Output of a DFT surrogate for real and hypothetical materials (not simulated directly):

We ran ML-r2SCAN+rVV10 on amorphous Cu46Si37Sc17 oxynitride with 13% N (remark: a learned potential made the glass) and found that its ΔE<sub>form</sub> is -2.29 eV atom⁻¹.
We ran ML-r2SCAN+rVV10 on amorphous Ni-Se-Sb-In (19 at.% Se, 13 at.% Sb and 10 at.% In, balance Ni) (remark: a learned potential made the glass) and found that its ΔE<sub>form</sub> is -0.18 eV atom⁻¹.